Surrogate-model predictions

estimated r2SCAN+rVV10 gives hexagonal Ru2B3(10-12) on top of orthorhombic PdSi(101) a work of separation of 3.2 J/m².
estimated r2SCAN+rVV10 gives cubic Ca(100) on top of rhombohedral NaTmS2(10-14) (remark: this method failed a lab check: work of separation) a work of separation of 1.4 J/m².
estimated r2SCAN+rVV10 gives tetragonal HfH2(112) on top of trigonal SrMg2Bi2(0001) (remark: this method failed a lab check: work of separation) a work of separation of 1.4 J/m².
estimated r2SCAN+rVV10 predicts that R-3m RbDyO2(0001) on P63/mmc CaIn2P2(0001) has a work of separation of 0.4 J/m².
estimated r2SCAN+rVV10 gives cubic RuAl(100) on top of monoclinic CuAl(001) a work of separation of 4.7 J/m².
estimated r2SCAN+rVV10 gives Fm-3m LaSe(100) on P-6m2 TaN(10-10) a work of separation of 2 J/m².
estimated r2SCAN+rVV10 predicts that a film of Ir(001) on MoN(10−11) (δ-MoN structure) (remark: this method has passed no lab check, and failed one on pairs that react) has a work of separation of 4.6 J/m².
estimated r2SCAN+rVV10 gives hexagonal Ti(0001) on top of trigonal La2O3(01-11) (remark: this method failed a lab check: work of separation) a work of separation of 1.8 J/m².
estimated r2SCAN+rVV10 predicts that rhombohedral NdAlO3(0001) on top of cubic HfO2(111) has a work of separation of 1.3 J/m².
estimated r2SCAN+rVV10 gives NaCl-type GdSb(100) on top of body-centered cubic Li(111) a work of separation of 1.7 J/m².
estimated r2SCAN+rVV10 predicts that hexagonal MgB2(10-11) on top of cubic YPt3(100) has a work of separation of 3.9 J/m².
estimated r2SCAN+rVV10 gives cubic Laves phase NdMg2(110) on top of chalcopyrite AgAlTe2(110) (remark: this method failed a lab check: work of separation) a work of separation of 1.6 J/m².
estimated r2SCAN+rVV10 gives 1T-PtTe2(0001) on top of hexagonal CdS(11-20) (remark: this method failed a lab check: work of separation) a work of separation of 0.3 J/m².
estimated r2SCAN+rVV10 predicts that I41/amd YSi2(001) on P63/mmc Co(0001) has a work of separation of 3.4 J/m².
estimated r2SCAN+rVV10 predicts that trigonal Ti6O(10-10) on top of hexagonal GaN(10-10) (remark: this method failed a lab check: work of separation) has a work of separation of 3.6 J/m².
estimated r2SCAN+rVV10 gives body-centered cubic V(100) on top of cubic Ir(100) a work of separation of 6.2 J/m².
estimated r2SCAN+rVV10 gives α-Ti3SiC2(0001) on top of trirutile-type Bi2MgO6(101) (remark: this method failed a lab check: work of separation) a work of separation of 7.6 J/m².
estimated r2SCAN+rVV10 gives Pm-3m VIr3(110) on Pm-3m CsBr(110) (remark: this method failed a lab check: work of separation) a work of separation of 0.7 J/m².
estimated r2SCAN+rVV10 gives face-centered cubic Al(100) on top of hexagonal Co(10-10) a work of separation of 3.6 J/m².
estimated r2SCAN+rVV10 predicts that tetragonal V8N(100) on top of cubic YIr2(110) has a work of separation of 5.2 J/m².
estimated r2SCAN+rVV10 predicts that F-43m AlSb(111)A on P63/mmc MoS2(0001) has a work of separation of 0.3 J/m².
estimated r2SCAN+rVV10 predicts that cubic LuPd(110) on top of tetragonal TaRu(111) has a work of separation of 3.6 J/m².
estimated r2SCAN+rVV10 gives Cmcm ScGe(111) on Im-3m Mo(100) a work of separation of 3.5 J/m².
estimated r2SCAN+rVV10 predicts that fluorite-type PtIn2(110) on top of FeB-type ZrGe(010) has a work of separation of 2.1 J/m².
estimated r2SCAN+rVV10 gives P3121 GeO2(10-11) on C2/c LuNbO4(010) a work of separation of 1.3 J/m².
estimated r2SCAN+rVV10 predicts that α-Co2Si(001) on top of cubic Rb2TeCl6(100) (remark: this method failed a lab check: work of separation) has a work of separation of 0.4 J/m².
estimated r2SCAN+rVV10 predicts that hexagonal Pt2Si3(10-10) on top of hexagonal WC(10-10) has a work of separation of 2.9 J/m².
estimated r2SCAN+rVV10 predicts that rhombohedral Sr2NI(0001) on top of rhombohedral MgAl2Se4(0001) has a work of separation of 0.1 J/m².
estimated r2SCAN+rVV10 gives 3C-Ag(111) on top of D03 Fe3Si(110) a work of separation of 2.6 J/m².
estimated r2SCAN+rVV10 predicts that P6/mmm NbAu2(11-20) on I-42d CaGeN2(001) (remark: this method failed a lab check: work of separation) has a work of separation of 2.5 J/m².
estimated r2SCAN+rVV10 gives hexagonal NbSe2(0001) on top of hexagonal perovskite Ba5Nb4O15(0001) (remark: this method failed a lab check: work of separation) a work of separation of 0.5 J/m².
estimated r2SCAN+rVV10 gives tetragonal Cu2ZnSiTe4(110) on top of orthorhombic BaCeO3(010) a work of separation of 0.7 J/m².